Surrogate-model predictions

crystal & case & theory & result \\
\hline
α-Al2O3 & nearest-neighbor pair of a Hf_Al substitution and Br substituting for O & ML-HSE06 & fixed-charge binding energy (q = -3) 1.44 eV \\
4H-SiC & N at an interstitial site as a nearest neighbour of Ti substituting for C & estimated HSE06 & reaction energy gain for Ti_C(+1) + N_i(+1) → Ti_C–N_i(+2) 1.2 eV \\
monoclinic ZrO2 & extra, interstitial F atom beside an extra, interstitial Co atom & estimated HSE06 & binding energy associated with Co_i(+1) + F_i(-1) → Co_i–F_i(0) 0.5 eV \\
α-quartz SiO2 & 1NN complex of the Mg-on-Si substitution with the Nb-on-Si substitution & ML-estimated HSE06 & binding energy of the -1 complex 2.48 eV \\